Predictions of a model fitted to DFT for materials that may not exist (not simulated directly)

When Pnma Ni2Si(101) on P63/mmc MoSe2(0001) is calculated with ML-r²SCAN+rVV10 with HSE06 band edges (remark: this method failed a lab check), the electron barrier is 0.59 eV.
We ran ML-r²SCAN+rVV10 with HSE06 band edges on a Fm3̄m Pt(100)/Fd3̄m C(111) stack (remark: this method failed a lab check) and found that its electron barrier is 4.32 eV.
We ran ML-r²SCAN+rVV10 with HSE06 band edges on a P4₁2₁2 Ti₅Si₄(101)/R3̄m Bi₄Te₃(011̄5) stack (remark: this method failed a lab check) and found that its electron barrier is 0.03 eV.
We ran ML-r²SCAN+rVV10 with HSE06 band edges on a Fm3̄m ZrC(100)/P6₃/mmc BN(0001) stack, lattice match 2 (remark: this method failed a lab check) and found that its electron barrier is 2.43 eV.
When a P4₂/mnm TaO₂(100)/Fd3̄m Si(100) stack is calculated with ML-r²SCAN+rVV10 with HSE06 band edges (remark: this method failed a lab check), the electron barrier is 0.80 eV.
When a P3̄m1 PtSe₂(0001)/P4̄m2 AlGaAs₂(100) [zincblende (110)] stack is calculated with ML-r²SCAN+rVV10 with HSE06 band edges (remark: this method failed a lab check), the electron barrier is 1.11 eV.
When a P4/nmm CuMnAs(001)/Fm3̄m SrTe(100) stack, lattice match 2 is calculated with ML-r²SCAN+rVV10 with HSE06 band edges (remark: this method failed a lab check), the electron barrier is 0.68 eV.
We ran ML-r²SCAN+rVV10 with HSE06 band edges on a P3̄m1 PtSe₂(0001)/P4₂/nmc HfO₂(101) stack (remark: this method failed a lab check) and found that its electron barrier is 3.25 eV.